Output of a DFT surrogate for materials that may not exist.

Calculations on the Ca2Mn2As2O(001) surface in C2/m (from the bulk band edges) with ML-DFT (r2SCAN) yield an ionization energy of 3.72 eV. With ML-hybrid DFT (HSE06), we obtain for the Na3PS4(001) surface in I-42m (from the bulk band edges) an ionization energy of 6.29 eV. With ML-hybrid DFT (HSE06), we obtain for the Tb4N2S3(001) surface in C2/m (from the bulk band edges) (remark: 4f levels left out) an ionization energy of 5.91 eV. Calculations on the (10-11) surface of BaCu2SnS4 in P3121 (from the bulk band edges) with ML-hybrid DFT (HSE06) yield an ionization energy of 4.71 eV. With ML-r2SCAN+rVV10, we obtain for the (10-1) face of Sr3Sn2Se5 (strontium tin selenide) in P-1 (from the bulk band edges) an ionization energy of 4.13 eV. With ML-r2SCAN+rVV10, we obtain for the (103) surface of CaMn4Te5 in I4/mmm (from the bulk band edges) an ionization energy of 4.33 eV. Calculations on the (110) surface of MgSnSb2 in I-42d (from the bulk band edges) with ML-r2SCAN+rVV10 yield an ionization energy of 4.94 eV. Calculations on the TiSi2O6(101) surface in C2/c (from the bulk band edges) with ML-DFT (r2SCAN) yield an ionization energy of 8.51 eV. Calculations on the (001) face of BaAg2SnS4 (barium silver tin sulfide) in I-42m (from the bulk band edges) with ML-DFT (r2SCAN) yield an ionization energy of 5.09 eV. With ML-DFT (r2SCAN), we obtain for the In3O4Cl(110) surface in P2/c (from the bulk band edges) an ionization energy of 7.27 eV. Calculations on the (210) face of Pb2MgMoO6 (lead magnesium molybdenum oxide) in Fm-3m (from the bulk band edges) with ML-DFT (r2SCAN) yield an ionization energy of 6.18 eV. With ML-hybrid DFT (HSE06), we obtain for the (010) face of BaZnI4 (barium zinc iodide) in Pbcn (from the bulk band edges) an ionization energy of 6.89 eV. Calculations on the (010) face of CsLuCdTe3 (cesium lutetium cadmium telluride) in Cmcm (from the bulk band edges) with ML-r2SCAN+rVV10 yield an ionization energy of 2.73 eV. Calculations on the (001) face of Be2Cd2ZnTe5 (beryllium cadmium zinc telluride) in I-4m2 (from the bulk band edges) with ML-hybrid DFT (HSE06) yield an ionization energy of 5.01 eV. Calculations on the Be2Sn2As3P(001) surface in C2 (from the bulk band edges) with ML-hybrid DFT (HSE06) yield an ionization energy of 4.91 eV. With ML-DFT (r2SCAN), we obtain for the NaClO2F2(130) surface in Cmcm (from the bulk band edges) an ionization energy of 7.80 eV.